Zn2As2O7 (space group C2/c), As vacancy, in the growth that favours it most / ML-r²SCAN with HSE06 band edges (remark: further charges may be stable) / defect formation energy with E<sub>F</sub> halfway between the VBM and CBM 6.3 eV
YF<sub>3</sub> (space group No. 62), point defect H<sub>i</sub> / an ML model of the study of a defect (r²SCAN, against HSE06's band edges) (remark: further charges may be stable) / defect formation energy (DFE) with E<sub>F</sub> at the center of the band gap, under defect-favoring growth conditions 1.8 eV
CuZnGaSe<sub>3</sub> (space group No. 8), point defect S<sub>Se</sub>, in the growth that favours it most / ML-r²SCAN with HSE06 band edges (remark: further charges may be stable) / defect formation energy with E<sub>F</sub> halfway between the VBM and CBM 0.1 eV
Ba<sub>3</sub>InSe<sub>4</sub>Br (space group No. 140), point defect V<sub>Ba</sub>, in the growth that favours it most / ML-r²SCAN+rVV10 with HSE06 band edges (remark: further charges may be stable) / defect formation energy with E<sub>F</sub> halfway between the VBM and CBM 0.2 eV
TlCuHfS<sub>3</sub> (space group No. 11), point defect V<sub>S</sub>, in the growth that favours it most / ML-r²SCAN+rVV10 with HSE06 band edges (remark: further charges may be stable) / defect formation energy with E<sub>F</sub> halfway between the VBM and CBM 2.1 eV
BaAg<sub>7</sub>Ge<sub>8</sub>As<sub>7</sub>O<sub>38</sub> (space group No. 2), point defect C<sub>As</sub>, in the growth that favours it most / ML-r²SCAN with HSE06 band edges (remark: further charges may be stable) / defect formation energy with E<sub>F</sub> halfway between the VBM and CBM 1.9 eV
TeSO<sub>4</sub> (space group No. 9), point defect Ga<sub>Te</sub> / an ML model of the study of a defect (r²SCAN, against HSE06's band edges) (remark: further charges may be stable) / defect formation energy (DFE) with E<sub>F</sub> at the center of the band gap, under defect-favoring growth conditions 1.3 eV
SrVO<sub>2</sub>(SeO<sub>3</sub>)F (space group No. 61), point defect Si<sub>V</sub>, in the growth that favours it most / ML-r²SCAN with HSE06 band edges (remark: further charges may be stable) / defect formation energy with E<sub>F</sub> halfway between the VBM and CBM 2.0 eV
Ca<sub>2</sub>ZnN<sub>2</sub> (space group No. 139), point defect Ca<sub>Zn</sub>, in the growth that favours it most / ML-r²SCAN with HSE06 band edges (remark: further charges may be stable) / defect formation energy with E<sub>F</sub> halfway between the VBM and CBM 2.0 eV
In<sub>2</sub>AsP (space group No. 122), point defect H<sub>i</sub>, in the growth that favours it most / ML-r²SCAN+rVV10 with HSE06 band edges (remark: further charges may be stable) / defect formation energy with E<sub>F</sub> halfway between the VBM and CBM 1.4 eV
Cu2MgSiTe3S (space group Cm), N on Te's site, in the growth that favours it most / ML-r²SCAN+rVV10 with HSE06 band edges (remark: further charges may be stable) / defect formation energy with E<sub>F</sub> halfway between the VBM and CBM 2.6 eV
MgHgZn<sub>2</sub>Se<sub>4</sub> (space group No. 121), point defect H<sub>i</sub> / an ML model of the study of a defect (r²SCAN+rVV10, against HSE06's band edges) (remark: further charges may be stable) / defect formation energy (DFE) with E<sub>F</sub> at the center of the band gap, under defect-favoring growth conditions 1.4 eV
Nb<sub>4</sub>Co<sub>5</sub>As<sub>5</sub> (space group No. 82), point defect Te<sub>As</sub>, in the growth that favours it most / ML-r²SCAN with HSE06 band edges (remark: further charges may be stable) / defect formation energy with E<sub>F</sub> halfway between the VBM and CBM 0.0 eV
CsSmSiTe<sub>4</sub> (space group No. 19), point defect N<sub>Si</sub>, in the growth that favours it most / ML-r²SCAN+rVV10 with HSE06 band edges (remark: further charges may be stable) / defect formation energy with E<sub>F</sub> halfway between the VBM and CBM 3.2 eV
Mg<sub>2</sub>B<sub>2</sub>O<sub>5</sub> (space group No. 2), point defect Al<sub>B</sub>, in the growth that favours it most / ML-r²SCAN with HSE06 band edges (remark: further charges may be stable) / defect formation energy with E<sub>F</sub> halfway between the VBM and CBM 1.4 eV
MgCd<sub>2</sub>O<sub>3</sub> (space group No. 44), point defect S<sub>O</sub>, in the growth that favours it most / ML-r²SCAN with HSE06 band edges (remark: further charges may be stable) / defect formation energy with E<sub>F</sub> halfway between the VBM and CBM 0.9 eV
Li<sub>3</sub>VTe<sub>4</sub> (space group No. 215), native vanadium interstitial, in the growth that favours it most / ML-r²SCAN+rVV10 with HSE06 band edges (remark: further charges may be stable) / defect formation energy with E<sub>F</sub> halfway between the VBM and CBM 1.5 eV
FrGd<sub>5</sub>Bi<sub>8</sub>O<sub>20</sub> (space group No. 2), point defect O<sub>i</sub>, in the growth that favours it most / ML-r²SCAN with HSE06 band edges (remark: further charges may be stable) / defect formation energy with E<sub>F</sub> halfway between the VBM and CBM 0.4 eV
CaBiO<sub>2</sub>Br (space group No. 63), point defect V<sub>O</sub>, in the growth that favours it most / ML-r²SCAN with HSE06 band edges (remark: further charges may be stable) / defect formation energy with E<sub>F</sub> halfway between the VBM and CBM 1.6 eV
Na<sub>2</sub>Pb<sub>3</sub>S<sub>4</sub> (space group No. 12), point defect S<sub>i</sub>, in the growth that favours it most / ML-r²SCAN with HSE06 band edges (remark: further charges may be stable) / defect formation energy with E<sub>F</sub> halfway between the VBM and CBM 0.8 eV
Zn<sub>2</sub>SiO<sub>4</sub> (space group No. 14), point defect Zn<sub>Si</sub>, in the growth that favours it most / ML-r²SCAN with HSE06 band edges (remark: further charges may be stable) / defect formation energy with E<sub>F</sub> halfway between the VBM and CBM 3.7 eV
ZnCN<sub>2</sub> (space group No. 122), point defect H<sub>i</sub> / an ML model of the study of a defect (r²SCAN, against HSE06's band edges) (remark: further charges may be stable) / defect formation energy (DFE) with E<sub>F</sub> at the center of the band gap, under defect-favoring growth conditions 1.8 eV
ZnGeAs<sub>2</sub> (space group No. 122), point defect Rh<sub>Zn</sub>, in the growth that favours it most / ML-r²SCAN with HSE06 band edges (remark: further charges may be stable) / defect formation energy with E<sub>F</sub> halfway between the VBM and CBM 1.9 eV
ZrSiO<sub>4</sub> (space group No. 88), point defect H<sub>i</sub> / an ML model of the study of a defect (r²SCAN, against HSE06's band edges) (remark: further charges may be stable) / defect formation energy (DFE) with E<sub>F</sub> at the center of the band gap, under defect-favoring growth conditions 1.4 eV